ML estimates.

Calculations on FeB$_4$/H-terminated diamond(001) with ML-DFT-r2SCAN yield an interface energy of 2.67 J/m².